# Learned estimates of DFT results (not simulated directly)

[ML-DD-RSH-CAM] CaSe (space group Fm-3m), H on Se's site (remark: further charges may be stable): transition level above valence band (+1/0) = 2.47 eV
[ML-r2SCAN with HSE06 band edges] Ba2Ce4O9F2 (space group C2/m), point defect Cl_O (remark: further charges may be stable): transition level above valence band (+1/0) = 2.90 eV
[ML-r2SCAN+rVV10 with HSE06 band edges] Cd5TeSe4 (space group I-4m2), Se on Cd's site (remark: further charges may be stable): transition level above valence band (+1/0) = 0.21 eV
[ML-r2SCAN with HSE06 band edges] Zn2SnSiSb4 (space group I-4), point defect V_Sb (remark: further charges may be stable): transition level above valence band (+1/0) = 0.09 eV
[ML-hybrid DFT (HSE06)] ZnTiO3 (space group R-3), point defect Br_O (remark: further charges may be stable): transition level above valence band (+1/0) = 3.87 eV
[ML-hybrid DFT (HSE06)] CuGeAsS (space group R3m), V on Cu's site (remark: further charges may be stable): transition level above valence band (+1/0) = 0.36 eV
[ML-DD-RSH-CAM] La3GaO6 (space group Cmc2_1), point defect Ru_Ga (remark: further charges may be stable): transition level above valence band (+1/0) = 4.04 eV
[ML-hybrid DFT (HSE06)] alpha-Ca2SiO4 (space group P-3m1), point defect O_i (remark: further charges may be stable): transition level above valence band (+1/0) = 0.88 eV